A fitted model's guesses (not calculations):

Q: What does ML-r2SCAN give for the Er-Cu-Ga compound Er3Cu3Ga8 (Immm)?
A: The lightness in the CIE L*a*b* color space is 81.5.